Pm-3m YbPd(110) on a Fd-3m Y2Ti2O7(110) substrate
functional: ML-r2SCAN+rVV10 with HSE06 band edges
remark: this method failed a lab check
electron barrier: 0.5 eV

NbNi4Si (F-43m), (110) surface plane
functional: ML-r²SCAN
work function: 4.6 eV

BiTaWNbOx glass (Bi:Ta:W:Nb = 70:15:8:7)
functional: ML-r2SCAN+rVV10
remark: a learned potential made the glass
Young's modulus: 51 GPa

Hf2ZrSi (Cmcm), (010) surface
functional: ML-r²SCAN
work function: 3.3 eV

Rb17Sc3In16Hf2O40 (Pm)
functional: ML-HSE
electronic permittivity: 3.6

MgIn2O3S (P1)
functional: ML-r2SCAN and r2SCAN+rVV10
electronic permittivity: 4.5

amorphous Sb36As24Ga28S12
functional: ML-r2SCAN+rVV10
remark: a learned potential made the glass
density: 5.3 g/cm³

Mn3In on amorphous HfO2
functional: ML-r²SCAN
remark: a learned potential made the glass
unrelaxed work of separation: 0.8 J/m²

Fm-3m KCl(100)/Pnma NaMgF3(010) interface
functional: ML-r2SCAN+rVV10 with HSE06 band edges
valence offset (film less substrate): 1.9 eV

Ge3Zn3F (Fd-3m)
functional: ML-r²SCAN
resistivity at 300 K: 86 μΩ cm

Sr12Mg6Sc3ZnIn2 (P4/mmm)
functional: ML-r²SCAN
resistivity at 300 K: 71 μΩ cm

P63/mmc Cd(0001) on Pm-3m SrTiO3(100)
functional: ML-r2SCAN+rVV10
remark: this method failed a lab check
work of separation: 0.7 J/m²

AgNbO3/KTaO3 heterojunction, (001) orientation, at the in-plane lattice constant of SrSnO3
functional: an ML model of a dielectric-dependent hybrid+SOC
remark: this method failed a lab check
hole barrier from the first layer into the second: 0.8 eV

Mn5SnS12 (C2/m)
functional: ML-r2SCAN+U+rVV10
mean electron effective mass: 1.3 electron masses

C38H18O12Cr2 (P-1)
functional: ML-HSE
predicted band gap: 2.9 eV

I4/mmm In(001)/P6_3/mmc MoTe2(0001)
functional: ML-r2SCAN+rVV10
remark: this method failed a lab check
work of separation: 0.4 J/m²

ordered Ge0.25Si0.75S2 (P-4)
functional: ML-r2SCAN+rVV10
predicted band gap: 2.6 eV

P-3m1 BaMg2P2(0001)/F-43m SiGe(110)
functional: ML-r2SCAN+rVV10
remark: this method failed a lab check
work of separation: 1.1 J/m²

monolayer PtTe2 on IrO2(110)
functional: ML-r2SCAN+rVV10 with HSE06 band edges
remark: this method failed a lab check
electron barrier: 0.8 eV

Pnnm CaBr2(100)/P2_1/c Ba2Bi2O5(100) interface
functional: ML-r2SCAN+rVV10 with HSE06 band edges
valence offset (film less substrate): -1.1 eV

Rb3GdI6 (C2)
functional: ML-r2SCAN+rVV10
mean electron effective mass: 27 electron masses

Cs5U2Te4ICl8 (P-1), neutral I monovacancy (V_I), I-rich limit
functional: ML-r2SCAN+rVV10
formation energy: 2.3 eV

diamond(100) covered by Ta3B4
functional: ML-r²SCAN
interface energy: 4.5 J/m²

Re3O4F (C2/m), (110) surface plane
functional: ML-r2SCAN+rVV10
ionization potential: 6.3 eV

C8H4O8Pb2 (P-1)
functional: ML-r2SCAN+rVV10
hole mass: 4 m_e

Pnnm NiSb2(010) on a P-31m Li2ZrF6(10-11) substrate
functional: ML-r2SCAN+rVV10 with HSE06 band edges
remark: this method failed a lab check
electron barrier: 2.3 eV

Cs2CdZnP2 (Ibam), (121) surface plane
functional: ML-r²SCAN
surface energy: 0.3 J/m²

BaIn2(Ta2O7)2 (Pbam)
functional: ML-r²SCAN
electronic permittivity: 4.6

W3Ir/a-HfO2 interface
functional: ML-r²SCAN
remark: a learned potential made the glass
unrelaxed work of separation: 3.0 J/m²

HfOCl2 (Immm), (012) surface plane, from the bulk band edges
functional: ML-r²SCAN
ionization potential: 8.1 eV

La3Bi2Sb (Immm)
functional: ML-r2SCAN+rVV10
plasma frequency: 1.1 eV

ZrNbZn3Pt12Au4 (P42/nnm)
functional: ML-r²SCAN
bulk modulus: 210 GPa